Estimates for ideal, clean interfaces

Zr (0001) bonded to HfSiO$_{4}$ (101) (zircon structure) was studied in ML-estimated r²SCAN+rVV10 (remark: this method failed a lab check: a work of adhesion's change between two substrates), where its work of separation equals 2.17 J m-2.
Os (0001) bonded to CaZrO$_{3}$ (001) (orthorhombic perovskite structure) was studied in ML-estimated r²SCAN+rVV10 (remark: this method failed a lab check: a work of adhesion's change between two substrates), where its work of separation equals 1.66 J m-2.
P2/c ScNbO4(010) on R-3m BaSiF6(10-10) was studied in ML-estimated r²SCAN+rVV10, where its work of separation equals 0.6 J m-2.
Fm-3m BaF2(111) on P4/mbm RbAlF4(001) was studied in ML-estimated r²SCAN+rVV10, where its work of separation equals 0.11 J m-2.
Within ML-estimated r²SCAN+rVV10, K (110) bonded to B$_{2}$O$_{3}$ (01$\bar{1}$1) (trigonal boria structure) (remark: this method failed a lab check: a work of adhesion's change between two substrates) is found to have a work of separation of 0.53 J m-2.
the ZrW$_{2}$ (111)/SrSi$_{6}$N$_{8}$ (010) interface was studied in ML-estimated r²SCAN+rVV10 (remark: this method failed a lab check: work of separation), where its work of separation equals 3.33 J m-2.
Within ML-estimated r²SCAN+rVV10, the Pd$_{3}$B (010)/KHoS$_{2}$ (10$\bar{1}$4) interface (remark: this method failed a lab check: work of separation) is found to have a work of separation of 1.24 J m-2.
the CrB$_{4}$ (001)/ZrTe (10$\bar{1}$1) interface was studied in ML-estimated r²SCAN+rVV10, where its work of separation equals 3.02 J m-2.
Within ML-estimated r²SCAN+rVV10, the cubic La (110)/BaAg$_{5}$ (0001) interface is found to have a work of separation of 2.13 J m-2.
P6/mmm YGa2(10-11) on Fm-3m Li2O(111) was studied in ML-estimated r²SCAN+rVV10 (remark: this method failed a lab check: work of separation), where its work of separation equals 0.68 J m-2.
R-3m Y2C(0001) on I-42d ZnSnP2(101) was studied in ML-estimated r²SCAN+rVV10 (remark: this method failed a lab check: work of separation), where its work of separation equals 2.29 J m-2.
the Pd$_{4}$S (100)/BiO$_{2}$ (100) interface was studied in ML-estimated r²SCAN+rVV10 (remark: this method failed a lab check: work of separation), where its work of separation equals 1.71 J m-2.